## tetragonal Al2Pd2O5 (aluminum palladium oxide) in P4_2/m, no. 84
ML-DFT-r2SCAN results
phonon contribution to the Helmholtz free energy (T = 100 K): 78.6 meV atom⁻¹

## Zr9Ni5Ge2O28 in Cmc21
ML-r2SCAN+U shifted to the HSE06 gap results
real part of the refractive index for E ∥ c at 589 nm: 2.23

## monoclinic BaHPTl in P2_1/c, no. 14
ML-DD-r2SCANH with spin-orbit coupling results
DD-r²SCANH E_g(min. direct) − E_g(fundamental): 0.111 eV

## tetragonal ScAl2Ge4 (scandium aluminum germanide) in P4/nnc, no. 126
ML-DFT-r2SCAN results
electron polaron binding energy: 20 meV

## Ba2SiS4 in P21/m, at 300 K
ML-r2SCAN+rVV10 results
phonon frequency below which 50% of the heat is carried: 35.1 cm⁻¹

## orthorhombic YYbS3 (yttrium ytterbium sulfide) in Cmcm, no. 63
ML-DFT-r2SCAN results
magnetization M: 0.000 μB per atom

## GaAs1−xSbx (x = 0.4375)/GaAs1−xSbx (x = 0.3125), strained to Si0.0625Ge0.9375 (001)
ML-HSE06+SOC results
estimated bandgap of the second layer: 0.88 eV

## trigonal Tl4AlS2 (thallium aluminum sulfide) in P-3, no. 147
ML-DFT-r2SCAN results
crystal binding energy relative to isolated atoms: 3.04 eV/atom

## rhombohedral intermetallic CoAlCu2 in R3m, no. 160
ML-DFT-r2SCAN results
figure of merit ρ_0λ: 11.9 ×10⁻¹⁶ Ω m²

## monoclinic HfSnTe4 (hafnium tin telluride) in P2/m, no. 10
ML-r2SCAN+rVV10 results
D(E_F) with spin-orbit interaction: 0.322 per eV per atom

## RbAgCO3 in Pmma
ML-GW (G₀W₀@r2SCAN) results
estimated electronic band gap E_g with SOC included: 4.85 eV

## monoclinic Ca8CuK3O20Pu4 in C2/m, no. 12
ML-DFT-r2SCAN results
crystal binding energy relative to isolated atoms: 5.48 eV/atom